A fitted model's guesses (not first-principles results)

Task: estimate the ML-r2SCAN+rVV10 result for ML PtSe2 supported on V (110).
Answer: unrelaxed work of adhesion 3.60 J m⁻²

Q: What does ML-r2SCAN+U+rVV10 give for NiSn(BO3)2 [R-3, No. 148]?
A: The modulus of rigidity is 93 GPa.